Estimated by a model fitted to DFT

A defect pair of a C-on-Hf substitution and Cu in an interstitial position ($\mathrm{C_{Hf}}$–$\mathrm{Cu_{i}}$) in monoclinic hafnium(IV) oxide [No. 14] was studied in estimated HSE06 hybrid DFT, where its association energy (energy cost of separating the pair) for $\mathrm{C_{Hf}}^{+1}$ + $\mathrm{Cu_{i}}^{+3}$ ⇌ ($\mathrm{C_{Hf}}$-$\mathrm{Cu_{i}}$)$^{+4}$ equals 1.01 eV.

A defect pair of a N-on-B antisite defect and a B monovacancy ($\mathrm{N_{B}}$–$\mathrm{V_{B}}$) in h-boron nitride was studied in ML-estimated HSE06 hybrid DFT, where its association energy (energy cost of separating the pair) for neutral defects equals 2.87 eV.

A defect pair of Li in an interstitial position and Na in an interstitial position ($\mathrm{Li_{i}}$–$\mathrm{Na_{i}}$) in low quartz (silicon(IV) oxide) was studied in ML-estimated HSE06 hybrid DFT (remark: shallow levels aren't counted), where its charge-state transition level (+2/0) referenced to the VBM equals 5.12 eV.

Within estimated HSE06 hybrid DFT, Cr hopping between interstitial positions in Si (elemental silicon) (1+ charge state) is found to have a migration barrier of 0.75 eV.

Within ML-r2SCAN meta-GGA, N-vacancy-assisted migration of N-site Br in GaN (gallium mononitride) (3+ charge state) is found to have a migration barrier of 3.91 eV.

Within surrogate HSE06 hybrid DFT, a defect pair of a N-on-O substitution and a Sb-on-Al substitution ($\mathrm{N_{O}}$–$\mathrm{Sb_{Al}}$) in alpha-aluminum(III) oxide [No. 167] is found to have an association energy (energy cost of separating the pair) for $\mathrm{N_{O}}^{+3}$ + $\mathrm{Sb_{Al}}^{+2}$ ⇌ ($\mathrm{N_{O}}$-$\mathrm{Sb_{Al}}$)$^{+5}$ of -1.92 eV.

Si-vacancy-assisted migration of Si-site Zn in 3C-carborundum [No. 216] (2+ charge state) was studied in ML-predicted HSE06 hybrid DFT, where its migration barrier equals 4.45 eV.

A defect pair of a Ca-on-Sn substitution and a Zn-on-Sn substitution ($\mathrm{Ca_{Sn}}$–$\mathrm{Zn_{Sn}}$) in rutile tin(IV) oxide was studied in ML-estimated HSE06 hybrid DFT, where its association energy (energy cost of separating the pair) for $\mathrm{Ca_{Sn}}^{-1}$ + $\mathrm{Zn_{Sn}}^{0}$ ⇌ ($\mathrm{Ca_{Sn}}$-$\mathrm{Zn_{Sn}}$)$^{-1}$ equals 1.39 eV.

A defect pair of a S-on-O substitution and a S-on-O substitution ($\mathrm{S_{O}}$–$\mathrm{S_{O}}$) in bixbyite diindium trioxide was studied in ML-predicted HSE06 hybrid DFT (remark: shallow levels aren't counted), where its charge-state transition level (+6/+4) under the CBM equals 2.17 eV.

A defect pair of an As-on-N substitution and an As-on-N substitution ($\mathrm{As_{N}}$–$\mathrm{As_{N}}$) in AlN (aluminium nitride) was studied in ML-predicted HSE06 hybrid DFT, where its association energy (energy cost of separating the pair) for $\mathrm{As_{N}}^{0}$ + $\mathrm{As_{N}}^{0}$ ⇌ ($\mathrm{As_{N}}$-$\mathrm{As_{N}}$)$^{0}$ equals 0.03 eV.

O-vacancy-assisted migration of O-site Cl in zircon-type ZrSiO$_{4}$ [No. 141] (1+ charge state) was studied in ML-predicted r2SCAN meta-GGA, where its migration barrier equals 4.07 eV.

Within ML-predicted HSE06 hybrid DFT, a defect pair of an Y-on-Zr substitution and Fe in an interstitial position ($\mathrm{Y_{Zr}}$–$\mathrm{Fe_{i}}$) in m-zirconium(IV) oxide (remark: shallow levels aren't counted) is found to have a charge-state transition level (+3/+2) referenced to the VBM of 0.19 eV.

A defect pair of an O-on-S substitution and an Y-on-Mo substitution ($\mathrm{O_{S}}$–$\mathrm{Y_{Mo}}$) in 2H-moly disulfide was studied in ML-HSE06 hybrid DFT (remark: shallow levels aren't counted), where its charge-state transition level (-1/-2) under the CBM equals 0.66 eV.

A defect pair of a Hf-on-Si substitution and a P-on-Si substitution ($\mathrm{Hf_{Si}}$–$\mathrm{P_{Si}}$) in beta-trisilicon tetranitride [No. 176] was studied in ML-HSE06 hybrid DFT (remark: shallow levels aren't counted), where its charge-state transition level (-2/-3) referenced to the VBM equals 4.89 eV.

Within estimated HSE06 hybrid DFT, a defect pair of a Be-on-Hf substitution and a C-on-Hf substitution ($\mathrm{Be_{Hf}}$–$\mathrm{C_{Hf}}$) in ordered Hf$_{0.5}$Zr$_{0.5}$O$_{2}$ [No. 7] (alloy in an ordered configuration) is found to have an association energy (energy cost of separating the pair) for $\mathrm{Be_{Hf}}^{-2}$ + $\mathrm{C_{Hf}}^{-2}$ ⇌ ($\mathrm{Be_{Hf}}$-$\mathrm{C_{Hf}}$)$^{-4}$ of 0.25 eV.

Within surrogate HSE06 hybrid DFT, a defect pair of a S-on-O substitution and vanadium in an interstitial position in ZnO (zinc monoxide) is found to have an association energy (energy cost of separating the pair) for n-type limit, E$_{F}$ = E$_{c}$ of 0.1 eV.